CaLaZn₂Ga₂ (Fddd, #70); ML-r2SCAN; modulus of rigidity: 38 GPa